1. Nb4SnC2Se [P-6m2]: ML-r²SCAN width of hyperbolic range 0.000 eV
2. HfCrCu4RhSeO4 [C2/m]: ML-r²SCAN width of hyperbolic range 0.280 eV
3. hexagonal Sc2CuPd2 [P-62m]: ML-r²SCAN width of hyperbolic range 0.000 eV
4. tetragonal Pt5PdAu2 [I-42d]: ML-r²SCAN width of hyperbolic range 0.000 eV
5. orthorhombic CaAlB14 [Imma]: ML-r²SCAN width of hyperbolic range 0.017 eV
6. tetragonal Sc2HfPd5Au2 [P4/mbm]: ML-r²SCAN width of hyperbolic range 0.000 eV
7. Mg11TaZn2In4Pd14 [P4/mmm]: ML-r²SCAN width of hyperbolic range 0.000 eV
8. Sr3Rh4Al2 [C2/m]: ML-r²SCAN width of hyperbolic range 0.000 eV
9. tetragonal Sr2HfIr7P3 [I-4m2]: ML-r²SCAN width of hyperbolic range 0.000 eV
10. Zn8Ga2Cu4Rh3Au [Pmc21]: ML-r²SCAN width of hyperbolic range 0.000 eV
11. tetragonal BaCuPAs [P4/nmm]: ML-r²SCAN+rVV10 width of hyperbolic range 1.036 eV
12. orthorhombic La2HfNi [Cmcm]: ML-r²SCAN width of hyperbolic range 0.000 eV